Machine-learning estimates, not calculations

Formula, Symmetry, System, Functional, Remark, Result
monoclinic HfO2, P21/c, Al on Hf's site next to Li on Hf's site, ML-HSE06, -, binding energy (positive if they attract) (Fermi level at mid-gap) -0.17 eV
4H-SiC, -, interstitial Mn next to interstitial O, ML-HSE06, shallow levels aren't counted, ε(+1/0) − E_V 2.28 eV
α-Al2O3, -, tellurium substituting for oxygen next to a manganese interstitial, estimated HSE06, -, energy released by the reaction Te_O(+2) + Mn_i(+4) → Te_O–Mn_i(+6) -1.66 eV